Machine-learning estimates, not calculations

Q: What does ML-r²SCAN+rVV10 give for hexagonal Hf(10-10) on tetragonal CuAu(110)?
A: The W_sep is 3.84 J m⁻².

Task: estimate the ML-r²SCAN+rVV10 result for orthorhombic ScGe(010) on A15 Nb3Te(100).
Answer: W_sep 2.45 J m⁻²

Q: What does ML-r²SCAN+rVV10 give for cubic LaS(100) on tetragonal Ba4Sb2O(001) (remark: this method failed a lab check: work of separation)?
A: The W_sep is 0.53 J m⁻².

Q: What does ML-r²SCAN+rVV10 give for tetragonal TaMoN(001) on pyrite-type PdAs2(100)?
A: The W_sep is 1.99 J m⁻².

Q: What does ML-r²SCAN+rVV10 give for cubic CdF2(110) on orthorhombic Ta3N5(001)?
A: The W_sep is 1.94 J m⁻².

Task: estimate the ML-r²SCAN+rVV10 result for I4/mmm In(001) on P4/nmm SrTiN2(001) (remark: this method failed a lab check: work of separation).
Answer: W_sep 0.71 J m⁻²

Q: What does ML-r²SCAN+rVV10 give for cubic NbC(100) on orthorhombic BiF3(010) (remark: this method failed a lab check: work of separation)?
A: The W_sep is 0.79 J m⁻².

Task: estimate the ML-r²SCAN+rVV10 result for orthorhombic YGe3(010) on monoclinic InGa3N4(010) [wurtzite (11-20)] (remark: this method failed a lab check: work of separation).
Answer: W_sep 2.73 J m⁻²

Task: estimate the ML-r²SCAN+rVV10 result for hexagonal NbN(10-10) on fcc Pd(100).
Answer: W_sep 2.62 J m⁻²

Task: estimate the ML-r²SCAN+rVV10 result for tetragonal CuAu(001) on tetragonal CdSnAs2(110) (remark: this method failed a lab check: work of separation).
Answer: W_sep 1.98 J m⁻²

Task: estimate the ML-r²SCAN+rVV10 result for hexagonal Re(0001) on rhombohedral HgIn(10-14).
Answer: W_sep 2.31 J m⁻²

Task: estimate the ML-r²SCAN+rVV10 result for tetragonal Nb5Si3(110) on bcc Na(110).
Answer: W_sep 1.37 J m⁻²

Q: What does ML-r²SCAN+rVV10 give for trigonal PtS2(0001) on cubic NaF(100)?
A: The W_sep is 0.28 J m⁻².

Task: estimate the ML-r²SCAN+rVV10 result for Im-3m W(110) on I41/amd Mg2NF(001) (remark: this method failed a lab check: work of separation).
Answer: W_sep 1.52 J m⁻²

Task: estimate the ML-r²SCAN+rVV10 result for cubic YMg(111) on hexagonal V2AlC(0001).
Answer: W_sep 2.71 J m⁻²

Task: estimate the ML-r²SCAN+rVV10 result for hexagonal Ta5N6(0001) on orthorhombic Fe3C(010).
Answer: W_sep 3.3 J m⁻²

Q: What does ML-r²SCAN+rVV10 give for P-3m1 HfS2(0001) on I-42d AgGaS2(110)?
A: The W_sep is 0.21 J m⁻².

Q: What does ML-r²SCAN+rVV10 give for the interface between Ta(110) and tugarinovite-structured WO2(100) (remark: this method has passed no lab check, and failed one on pairs that react)?
A: The W_sep is 3.32 J m⁻².

Q: What does ML-r²SCAN+rVV10 give for bcc Cs(100) on rhombohedral AgScO2(01-12) (remark: this method failed a lab check: work of separation)?
A: The W_sep is 0.67 J m⁻².

Q: What does ML-r²SCAN+rVV10 give for the interface between Fe(110) and wolframite-structured MgWO4(−111) (remark: this method failed a lab check: a work of adhesion's change between two substrates)?
A: The W_sep is 1.56 J m⁻².

Task: estimate the ML-r²SCAN+rVV10 result for I4/mmm Pa(101) on P3121 Te(10-10) (remark: this method failed a lab check: work of separation).
Answer: W_sep 3.05 J m⁻²

Q: What does ML-r²SCAN+rVV10 give for hexagonal CaIn2P2(10-10) on rock-salt LiI(100)?
A: The W_sep is 0.35 J m⁻².

Task: estimate the ML-r²SCAN+rVV10 result for Pm-3m HoTl(100) on Fm-3m Ca(100).
Answer: W_sep 1.72 J m⁻²

Task: estimate the ML-r²SCAN+rVV10 result for tetragonal YSi2(001) on tetragonal ZrSiSe(001).
Answer: W_sep 0.4 J m⁻²